None of the values below was calculated or measured; each is a machine-learned estimate of what the named method would yield. Some random noise has been added.

Method: ML-predicted HSE06; property: binding energy (neutral pair relative to its separate neutral parts, positive if bound); structure: the Co_Si substitutional defect as a nearest neighbour of the Pt interstitial in ZrSiO4; value: 5.56 eV.
For a system consisting of the 1NN complex of S occupying one O site with substitutional Na on the In site in bixbyite In2O3 (remark: all defects neutral), the ML-predicted HSE06 defect-defect binding energy is about 1.77 eV.
The ML-predicted HSE06 result for the pair binding energy (energy of the isolated neutral defects minus that of the neutral pair) of Pt at an interstitial site immediately neighbouring a single O interstitial in ZnO is 2.47 eV.
System: the first-neighbour pair formed by the Pt_i defect and F at a site normally held by O in ZrO2 (P21/c); functional: ML-predicted HSE06; binding energy (drop in energy from two distant neutral defects to one neutral pair): about -0.05 eV.
ML-predicted HSE06 | an interstitial Au atom captured by the As monovacancy in In0.5Ga0.5As, with In and Ga in alternate (001) planes (the real alloy is mostly random) | binding energy (neutral pair relative to its separate neutral parts, positive if bound) | 2.4 eV
In the case of the vanadium interstitial with Al on the B sublattice as its nearest neighbour in zinc-blende BAs, the neutral-pair binding energy (positive when the pair is more stable than its separate neutral parts) from ML-predicted HSE06 is about 0.3 eV.
With exchange and correlation described by ML-predicted HSE06, the binding energy (cost of moving the two defects far apart, all species neutral) for Au substituting for Cu in the first coordination shell of one Au atom in an interstitial position in Cu2O is 1.0 eV.
Q: What is the ML-predicted HSE06 binding energy (drop in energy from two distant neutral defects to one neutral pair) for the 1NN complex of S occupying one O site with Co at an interstitial site in ZrSiO4 (I41/amd)? A: 0.27 eV.
Entry for the 1NN complex of an interstitial Ti atom with one Li atom in an interstitial position in BAs (F-43m): ML-predicted HSE06 pair dissociation energy (energy needed to split the neutral pair into isolated neutral defects) = 0.88 eV.
Estimated neutral-pair binding energy for a single Sb atom replacing O with an interstitial N atom as its nearest neighbour in rutile TiO2 (ML-predicted HSE06): 3.1 eV.
ML-predicted HSE06 binding energy (cost of moving the two defects far apart, all species neutral) for an interstitial N atom with C substituting for Se as its nearest neighbour in WSe2 (P63/mmc): 2.23 eV.
The value we adopt for the ML-predicted HSE06 complex binding energy (sum of the two neutral formation energies minus that of the neutral pair) of the Te-on-O substitution adjacent to a single Hf atom replacing Mg in rock-salt MgO is -0.3 eV.
For Pt occupying one B site as a nearest neighbour of H at a site normally held by As in BAs (F-43m), ML-predicted HSE06 gives the neutral-pair binding energy (positive when the pair is more stable than its separate neutral parts) as 3.5 eV.
